Values estimated by a neural network for real and hypothetical materials (not first-principles results):

ML-HSE06 run on Ag2 Hg1 La6 O2 Se5 (P4/nmm) finished: predicted band-gap energy = 0.00 eV
ML-G0W0 with spin-orbit coupling run on Ag16 Ge8 O32 Pt7 Sn1 (I-4) finished: predicted band-gap energy = 1.05 eV
ML-HSE06 run on Al3 B1 O6 (P-1) finished: predicted band-gap energy = 7.17 eV
ML-HSE06 run on barium strontium cadmium fluoride BaSr2Cd3F12 (C2/c) finished: predicted band-gap energy = 6.31 eV
ML-HSE06 run on copper beryllium gallium selenide Cu2BeGaSe4 (I-4) finished: predicted band-gap energy = 0.00 eV
ML-HSE06 run on Ba1 Ca1 Cr1 O6 Sr1 (F-43m) finished: predicted band-gap energy = 1.76 eV
ML-HSE06 run on Co1 H15 K4 Na1 Re1 (R-3m) finished: predicted band-gap energy = 4.47 eV
ML-HSE06 run on barium zinc iridium oxide Ba2ZnIrO6 (Fm-3m) finished: predicted band-gap energy = 1.77 eV